Surrogate-model predictions

## monoclinic HfO2 (space group P21/c), nearest-neighbour configuration of a single Re atom replacing Hf and substitutional Ti on the Hf site
surrogate HSE06 results
remark: shallow levels aren't counted
location of ε(0/-1) above the valence band edge: 3.9 eV